Estimated by a model fitted to DFT

Compound & Case & Functional & Remark & +1/0 level, VBM-referenced [eV] \\
\hline
α-quartz SiO2 & O interstitial directly beside interstitial Li & ML-estimated HSE06 & shallow levels aren't counted & 2.7 \\